Rough figures, taken from calculations and perturbed at random

hexagonal boron nitride, N(B)–Mg(B) / approximate hybrid DFT (HSE06) / transition level above valence band (+2/+1): 0.65 eV
baddeleyite-type hafnium(IV) oxide, Liᵢ–Lu(Hf) / approximate hybrid DFT (HSE06) / transition level above valence band (+1/0): -0.3 eV
elemental silicon, Pt(Si)–B(Si) / approximate hybrid DFT (HSE06) / transition level above valence band (0/-1): 0.95 eV
cuprite red copper oxide, Zn(Cu)–Cl(O) / approximate hybrid DFT (HSE06) / transition level above valence band (+1/0): 0.72 eV
corundum (aluminum(III) oxide), La(Al)–Ca(Al) / approximate hybrid DFT (HSE06) (remark: the host may rearrange around Ca_Al–La_Al(+1)) / transition level above valence band (+1/0): 0.5 eV
gallium mononitride, v(Ga)–Mg(Ga) / approximate hybrid DFT (HSE06) (remark: Mg_Ga–v_Ga(-4) may not be converged; Mg_Ga–v_Ga can rearrange into a lower defect) / transition level above valence band (-3/-4): 2.98 eV
zinc monoxide, v(Zn)–Ga(Zn) / approximate hybrid DFT (HSE06) / transition level above valence band (0/-1): 1.01 eV
β-gallium sesquioxide, Ca(Ga) center / approximate hybrid DFT (HSE06) / transition level above valence band (0/-1): 1.24 eV
cubic Y2O3 [Ia-3], F on O's site next to Ge on Y's site / approximate hybrid DFT (HSE06) / transition level above valence band (+2/0): 3.58 eV
monoclinic zirconium(IV) oxide, Ga(Zr) center / approximate hybrid DFT (HSE06) (remark: the host may rearrange around Ga_Zr(+1)) / transition level above valence band (+1/0): 0.17 eV
alpha-quartz silicon(IV) oxide, Hf(Si)–C(O) / approximate hybrid DFT (HSE06) (remark: C_O–Hf_Si(-1) has rearranged away from the named sites) / transition level above valence band (0/-1): 4.36 eV
4H-carborundum, Oᵢ–P(Si) / approximate hybrid DFT (HSE06) (remark: at or just beyond a band edge in HSE06) / transition level above valence band (+2/+1): 0.44 eV
monoclinic hafnium zirconate [Pc], Ta(Hf)–N(O), compositionally ordered alloy / approximate hybrid DFT (HSE06) (remark: the host may rearrange around N_O–Ta_Hf(+6); N_O–Ta_Hf(+6) may not be converged) / transition level above valence band (+6/+4): 0.97 eV
monoclinic indium gallium zinc oxide [P2/m], v(Ga)–Hf(In), compositionally ordered alloy / approximate hybrid DFT (HSE06) (remark: Hf_In–v_Ga(+2) can rearrange into a lower defect; the host may rearrange around Hf_In–v_Ga(+2); the host may rearrange around Hf_In–v_Ga(+1); Hf_In–v_Ga can rearrange into a lower defect) / transition level above valence band (+2/+1): 0.89 eV
rutile (titanium(IV) oxide), Nb(Ti)–Mg(Ti) / approximate hybrid DFT (HSE06) (remark: sensitive to the host's soft mode; the host may rearrange around Mg_Ti–Nb_Ti(+1)) / transition level above valence band (+1/-1): 0.71 eV
gallium monoarsenide, v(Ga)–O(As) / approximate hybrid DFT (HSE06) / transition level above valence band (0/-1): 0.01 eV
wurtzite AlN [P63mc], S on N's site next to Sc on Al's site / approximate hybrid DFT (HSE06) (remark: at or just beyond a band edge in HSE06) / transition level above valence band (0/-1): 5.55 eV
orthorhombic disilicon dinitride oxide [Cmc2₁], v(Si) center / approximate hybrid DFT (HSE06) (remark: v_Si(-3) may not be converged; v_Si(-4) may not be converged; v_Si can rearrange into a lower defect) / transition level above valence band (-3/-4): 4.41 eV
gallium monophosphide, v(Ga)–Cd(Ga) / approximate hybrid DFT (HSE06) (remark: Cd_Ga–v_Ga can rearrange into a lower defect) / transition level above valence band (-2/-3): 1.16 eV
cubic diamond (carbon), O(C)–Al(C) / approximate hybrid DFT (HSE06) / transition level above valence band (+1/0): 1.29 eV
tetragonal hafnium(IV) silicate [I4₁/amd], v(Si)–v(O) / approximate hybrid DFT (HSE06) (remark: the host may rearrange around v_O–v_Si(+1); v_O–v_Si can rearrange into a lower defect) / transition level above valence band (+1/-2): 2.44 eV
beta-Si3N4 [P63/m], interstitial H / approximate hybrid DFT (HSE06) / transition level above valence band (+1/-1): 3.51 eV
A-lanthanum sesquioxide, N(O)–Hf(La) / approximate hybrid DFT (HSE06) (remark: a level of Hf_La–N_O(-1) may be missing) / transition level above valence band (0/-1): 4.56 eV